Rough figures, taken from calculations and perturbed at random.

According to approximate HSE06, the transition level above valence band (0/-1) for fluorine in an interstitial position in bixbyite In$_2$O$_3$ (remark: F_i can rearrange into a lower defect) equals 0.98 eV.
For the complex formed by germanium at the lanthanum position and a lanthanum monovacancy in hexagonal La$_2$O$_3$ (No. 164) (remark: Ge_La–v_La can rearrange into a lower defect), the binding energy (positive if they attract) (Ge_La(+1) + v_La(-3) → Ge_La–v_La(-2)) at the approximate HSE06 level of theory is about 1.08 eV.
The approximate r2SCAN result for the binding energy (positive if they attract) (N_O(+3) + Y_Hf(-1) → N_O–Y_Hf(+2)) of the complex formed by nitrogen at the oxygen position and yttrium at the hafnium position in ordered Hf$_{0.5}$Zr$_{0.5}$O$_2$ (No. 7, chemically ordered alloy) is 0.34 eV.
With the approximate r2SCAN functional, the migration barrier (within the (1 0 0) plane) for vacancy-assisted diffusion of substitutional fluorine on oxygen sites in monoclinic HfO$_2$ (triply positive) (remark: The guest and the vacancy have formal charges of one sign, so they may repel, and be kept together only by the definition) works out to 1.70 eV.
The approximate r2SCAN+rVV10 with HSE06 band edges prediction for the hole barrier of monolayer ZrS2 on Pt(100) (remark: the sheet didn't stay whole; this method failed a lab check: a barrier's change between two contacts, against spectra) is 0.9 eV.
This section concerns the complex formed by an oxygen self-interstitial and an oxygen self-interstitial in monoclinic HfO$_2$ (No. 14), whose metastable transition level above valence band (-2/-3) in approximate HSE06 is about 3.5 eV.
The metastable transition level below conduction band (0/-1) that approximate HSE06 assigns to Al on Zr's site next to La on Zr's site in HfZrO4 (Pc, an ordered alloy) (remark: the host may rearrange around Al_Zr–La_Zr(0)) is 3.62 eV.
Our approximate HSE06 estimate of the migration barrier (within the (0 0 1) plane) for migration of the phosphorus interstitial in ordered zinc-blende In$_{0.5}$Ga$_{0.5}$As (singly positive) is 0.71 eV.
The approximate r2SCAN+rVV10 with HSE06 band edges result for the electron barrier of V$_2$AlC(0001)/SiGe(110) (remark: this method failed a lab check: a barrier's change between two metals on one substrate) is about 0.59 eV.
For the complex formed by carbon at the oxygen position and fluorine in an interstitial position in monoclinic ZrO$_2$ (remark: C_O–F_i(0) can rearrange into a lower defect; the host may rearrange around C_O–F_i(0); C_O–F_i can rearrange into a lower defect; the host may rearrange around F_i(0); F_i can rearrange into a lower defect), we find the approximate HSE06 binding energy (positive if they attract) (between neutral defects) to be 3.32 eV.
For reference, the approximate r2SCAN segregation energy at the deepest site for H in Ir at 550 K is -1.13 eV.
Evaluating the segregation energy (from the interior of Si0.5Ge0.5) for substitutional Sn on Ge or Si sites at the Si$_{0.5}$Ge$_{0.5}$/Ge(001) interface (0.78×10¹⁴ atoms/cm²) (remark: the alloy is an ordered stand-in) with approximate r2SCAN gives -0.05 eV.
Method: approximate r2SCAN+rVV10 with HSE06 band edges; property: hole barrier from the lower sheet into the upper; structure: InOBr on Mo0.5W0.5S2 (remark: this method failed a lab check: barrier for holes); value: about 2.28 eV.
Estimated segregation energy (from the interior of Si) for Se substituting for Ge or Si at the Si$_{0.5}$Ge$_{0.5}$/Si(110) heterointerface (0.6×10¹⁴ atoms/cm²) (remark: the alloy is an ordered stand-in) (approximate r2SCAN): about 0.00 eV.
